According to ML-r2SCAN+rVV10, the Cs2S(101)/InGaN2(010) [wurtzite (10-10)] interface has a shortest distance across the interface of 2.54 Å.

According to ML-r2SCAN+rVV10, the HfC(100)/Mn3Ga(001) interface has a shortest distance across the interface of 2.09 Å.

At the ML-r2SCAN+rVV10 level, the Sr2Sn(100)/Sr4P2O(101) interface shows a shortest distance across the interface of 2.76 Å.

According to ML-r2SCAN+rVV10, Ibam SiS2(100) on P4/nmm BiOI(001) has a shortest distance across the interface of 3.71 Å.

At the ML-r2SCAN+rVV10 level, the V3Sn(110)/Cu2SnS3(010) interface shows a shortest distance across the interface of 2.24 Å.

According to ML-r2SCAN+rVV10, Fd-3m LaRh2(111) on Immm Sr2PdO3(001) has a shortest distance across the interface of 2.10 Å.

According to ML-r2SCAN+rVV10, the Hf(0001)/NaInSe2(01-12) interface, fit 2 has a shortest distance across the interface of 2.64 Å.

According to ML-r2SCAN+rVV10, the NaH(100)/hexagonal MoTe2(0001) interface has a shortest distance across the interface of 3.39 Å.

At the ML-r2SCAN+rVV10 level, the Co2AlSi2(11-20)/Ba2TiO4(10-1) interface shows a shortest distance across the interface of 1.71 Å.

At the ML-r2SCAN+rVV10 level, the tetragonal YSi2(001)/Ag3AsS3(11-20) interface shows a shortest distance across the interface of 2.27 Å.

At the ML-r2SCAN+rVV10 level, the PtCoO2(0001)/Ge(110) interface, fit 2 shows a shortest distance across the interface of 2.36 Å.

At the ML-r2SCAN+rVV10 level, the YNiSb(100)/AuSn(0001) interface shows a shortest distance across the interface of 2.52 Å.

At the ML-r2SCAN+rVV10 level, the NaBr(110)/cubic GeTe(100) interface shows a shortest distance across the interface of 3.16 Å.

According to ML-r2SCAN+rVV10, the V2O5(001)/GaP(110) interface has a shortest distance across the interface of 1.77 Å.

According to ML-r2SCAN+rVV10, the SnSb2Te4(0001)/RuB2(110) interface has a shortest distance across the interface of 2.33 Å.

At the ML-r2SCAN+rVV10 level, Fd-3m Ge(110) on F-43m CdS(110) shows a shortest distance across the interface of 2.34 Å.

According to ML-r2SCAN+rVV10, the SrNb2O6(011)/Na2Se(110) interface has a shortest distance across the interface of 2.25 Å.

According to ML-r2SCAN+rVV10, the SiC2N4(111)/SrSn(010) interface has a shortest distance across the interface of 2.44 Å.

At the ML-r2SCAN+rVV10 level, the GdTaO4(010)/cubic C(110) interface shows a shortest distance across the interface of 1.45 Å.

At the ML-r2SCAN+rVV10 level, I-42d CuAlSe2(103) on F-43m YPtSb(100) shows a shortest distance across the interface of 2.45 Å.

At the ML-r2SCAN+rVV10 level, P4/nmm NaMgAs(001) on P63mc GaN(11-20) shows a shortest distance across the interface of 2.21 Å.

According to ML-r2SCAN+rVV10, the IrGe4(0001)/CuAlS2(101) interface has a shortest distance across the interface of 2.30 Å.

At the ML-r2SCAN+rVV10 level, the Ag(100)/AlP(110) interface shows a shortest distance across the interface of 2.49 Å.

At the ML-r2SCAN+rVV10 level, Fm-3m NiSi2(111) on P63/mmc PdTe(10-10) shows a shortest distance across the interface of 2.43 Å.